Estimates, from a fitted model

ML-estimated highest phonon frequency [cm-1]
Sc2Ti2O7, 818
RbP3, 610
Ru0.4Os0.6O2 (P42/mnm), 735
LaV2YbO8, 928
Fe7CoO12 (R-3), 661
LiBr0.66Cl0.34, 214
Sr2InFeO5, 683
Cs6Al2Co3Se9, 376
CsMnN, 593
NaEuTiO4, 734
La4S (R-3m), 200
TiFeBi0.84Sm0.16PbO6, 711
LiCo0.9Ni0.1O2, 607
Be4Ge2O7(ONa)2, 1023
Li3DyAs2, 359
HoPtY, 180